* Mg2IrFe in P4/mmm, neutral Mg vacancy, Mg-rich: ML-DFT-r2SCAN energy of formation 1.5 eV
* TiSiO4 in Cmc21, (100) surface: ML-DFT-r2SCAN E_vac − E_VBM 7.9 eV
* triclinic Ag1 H4 I16 Na1 Sb2 in P-1, #2: ML-r2SCAN+rVV10 hole effective mass 2.0 mₑ
* monoclinic Bi1 O3 Sr1 in C2/m, #12, (100) face, from the bulk band edges: ML-DFT-HSE06 E_vac − E_VBM 4.3 eV